{"formula": "MgAu6Sb2", "sg": "#12", "xc": "ML-DFT-r2SCAN", "reflectance (633 nm) [%]": 67.5}
{"formula": "6H-SiC (000-1) with a Pd3Sn overlayer", "xc": "ML-r2SCAN with HSE06 band edges", "remark": "this method failed a lab check", "hole barrier [eV]": 2.02}
{"formula": "Ca17H30C14SeN4O8", "sg": "#2", "xc": "ML-r2SCAN+rVV10 shifted to the HSE06 gap", "direct absorption at 589 nm [per μm]": 0.0}
{"formula": "MnFe3Ge4", "sg": "#6", "xc": "ML-DFT-r2SCAN", "Poisson ratio": 0.222}
{"formula": "Gd2Si2O7", "sg": "#92", "xc": "ML-r2SCAN and HSE06", "largest longitudinal g [mV m/N]": 0}
{"formula": "K2YHfHgF11", "sg": "I-4", "xc": "ML-r2SCAN shifted to the HSE06 gap", "refractive index at 589 nm (along c)": 1.55}
{"formula": "SnSb2Te4 (0001) covered by NaCl (110)", "xc": "ML-r2SCAN+rVV10", "interface dipole [eV]": 0.01}
{"formula": "Al6Cu7Sn4Pd10", "sg": "#12", "xc": "ML-DFT-r2SCAN", "interband ε2 (2 eV)": 12.7}
{"formula": "Th3Ir4", "sg": "#139", "xc": "ML-DFT-r2SCAN", "Debye temperature [K]": 188}
{"formula": "BaYAgS3", "sg": "#63", "xc": "ML-DFT-r2SCAN", "vibrational free energy (100 K) [meV/atom]": 24.1}
{"formula": "Tl(SbF6)2", "sg": "#2", "xc": "ML-r2SCAN+rVV10", "estimated least direct gap [eV]": 2.78}
{"formula": "La2CdO4", "sg": "#227", "case": "neutral oxygen vacancy defect (VO), O-rich", "xc": "ML-DFT-r2SCAN", "unrelaxed formation energy [eV]": 5.3}
{"formula": "Cs3RbTiCoF9", "sg": "#221", "case": "at 300 K", "xc": "ML-r2SCAN+U", "lattice thermal conductivity in 100 nm grains [W/(m K)]": 0.89}
{"formula": "Y2MnCo7P3", "sg": "#119", "xc": "ML-DFT-r2SCAN", "largest spin moment within a sphere [μB]": 3.46}
{"formula": "GeAs2O7", "sg": "#1", "xc": "ML-DFT-r2SCAN", "elastic constant (C11) [GPa]": 169}
{"formula": "Bi3GeS6", "sg": "#11", "xc": "ML-r2SCAN+rVV10", "states at the Fermi level [per eV per atom]": 0.216}